Surrogate-model predictions

{"formula": "rhombohedral perovskite LaAlO3", "case": "nearest-neighbor pair of In at an Al site and Ba substituting for La", "xc": "ML-predicted HSE06", "binding energy when E_F lies at mid-gap [eV]": 0}
{"formula": "3C-SiC", "sg": "F-43m", "case": "S on C's site next to S on C's site", "xc": "ML-HSE06", "fixed-charge binding energy (q = +4) [eV]": -1.85}
{"formula": "crystalline InGaZnO4, with Ga and Zn ordered in rows", "case": "Al_Ga-Mg_In complex", "xc": "ML-estimated HSE06", "complex binding energy, Al_Ga(0) + Mg_In(-1) → Al_Ga–Mg_In(-1) [eV]": 0}
{"formula": "polar orthorhombic HfO2", "case": "Mn_i interstitial beside Lu replacing a Hf atom", "xc": "ML-predicted HSE06", "pair binding energy at total charge -2 [eV]": 0.04}
{"formula": "cuprite Cu2O", "case": "Cu monovacancy in the first coordination shell of N occupying one O site", "xc": "ML-HSE06", "charge-conserving binding energy for N_O(-1) + v_Cu(-1) → N_O–v_Cu(-2) [eV]": -0.88}
{"formula": "zinc-blende InP", "sg": "No. 216", "case": "complex formed by As replacing In and vanadium at an interstitial site", "xc": "estimated DFT-HSE06", "binding energy (positive if they attract) (between neutral defects) [eV]": 1.09}
{"formula": "corundum (Al2O3)", "case": "nearest-neighbour configuration of Se on the O sublattice and a single Li atom replacing Al", "xc": "ML-HSE06", "binding energy of the pair in charge state 0 [eV]": 2.81}
{"formula": "zinc-blende SiGe", "case": "Bi_Ge substitutional defect immediately neighbouring Sb occupying one Si site, an ordered alloy", "xc": "ML-estimated HSE06", "Fermi-level-dependent binding energy at the conduction band's bottom [eV]": 0.12}
{"formula": "diamond cubic Si", "sg": "Fd-3m", "case": "Sb on Si's site next to interstitial Fe", "xc": "estimated HSE06", "binding energy (positive if they attract) (Sb_Si(+1) + Fe_i(+1) → Sb_Si–Fe_i(+2)) [eV]": -0.4}
{"formula": "h-BN", "case": "P_N-Sb_B complex", "xc": "ML-HSE06", "complex binding energy, P_N(0) + Sb_B(0) → P_N–Sb_B(0) [eV]": 1.53}
{"formula": "wurtzite AlN", "sg": "P63mc", "case": "complex of Mn occupying one Al site and Cl on the N sublattice at nearest-neighbour separation", "xc": "ML-estimated HSE06", "pair binding energy for a Fermi level at the conduction band's bottom [eV]": 0.99}
{"formula": "anatase TiO2", "case": "Sc substituting for Ti and the Ga_O substitutional defect side by side", "xc": "estimated HSE06", "binding energy at E_F = the conduction band's bottom [eV]": -0.07}
{"formula": "cubic Y2O3", "case": "Ni on the Y sublattice with substitutional Sr on the Y site as its nearest neighbour", "xc": "ML-HSE06", "Fermi-level-dependent binding energy at mid-gap [eV]": 0.02}
{"formula": "zircon, ZrSiO4", "case": "Cu-on-Si substitution paired with an extra O atom between lattice sites at nearest-neighbour distance", "xc": "ML-HSE06", "binding energy (attraction positive) for Cu_Si(0) + O_i(+1) → Cu_Si–O_i(+1) [eV]": 1.31}
{"formula": "zinc-blende GaSb", "case": "single C interstitial paired with an extra Ga atom between lattice sites at nearest-neighbour distance", "xc": "ML-HSE06", "binding energy (positive if they attract) (between neutral defects) [eV]": 1.33}
{"formula": "hafnon (HfSiO4)", "case": "first-neighbour pair formed by one Sb atom in place of a host Si atom and substitutional Zn on the Si site", "xc": "ML-estimated HSE06", "binding energy with the Fermi level at the valence band's top [eV]": -0.24}
{"formula": "zinc-blende GaAs", "case": "Ca-on-Ga substitution in the first coordination shell of the W_Ga substitutional defect", "xc": "ML-HSE06", "energy released by the reaction Ca_Ga(-1) + W_Ga(+1) → Ca_Ga–W_Ga(0) [eV]": 0.39}
{"formula": "In0.5Ga0.5As, with In and Ga in alternate (001) planes (the real alloy is mostly random)", "case": "complex of substitutional B on the Ga sublattice and Ta in place of one In atom", "xc": "ML-HSE06", "binding energy when E_F lies at the valence band's top [eV]": -0.07}
{"formula": "Hf0.5Zr0.5O2 in hafnia's polar orthorhombic form, with Hf and Zr in alternate (001) planes", "case": "nearest-neighbour configuration of one Y atom in place of a host Zr atom and P substituting for O", "xc": "ML-HSE06", "binding energy (positive if they attract) (P_O(+3) + Y_Zr(-1) → P_O–Y_Zr(+2)) [eV]": 0.67}
{"formula": "rutile SnO2", "sg": "P42/mnm", "case": "B substituting for Sn with the N-on-O substitution as its nearest neighbour", "xc": "ML-predicted HSE06", "binding energy (positive if they attract) (B_Sn(0) + N_O(+2) → B_Sn–N_O(+2)) [eV]": 3.43}
{"formula": "alpha-SnO", "case": "complex of the Co_i defect and substitutional Sn on the O site at nearest-neighbour separation", "xc": "ML-predicted HSE06", "binding energy for E_F pinned at mid-gap [eV]": 0.44}
{"formula": "cubic Sc2O3", "sg": "Ia-3", "case": "silicon at a scandium site beside substitutional chlorine on the oxygen sublattice", "xc": "ML-estimated HSE06", "binding energy of the neutral pair [eV]": 1.73}
{"formula": "hexagonal La2O3", "case": "Na in place of one La atom next to a V_O vacancy", "xc": "surrogate HSE06", "binding energy (positive if they attract) (Fermi level at the conduction band's bottom) [eV]": -0.41}
{"formula": "cubic BAs", "case": "As on B's site next to interstitial Fe", "xc": "ML-predicted HSE06", "neutral complex dissociation energy [eV]": 0.59}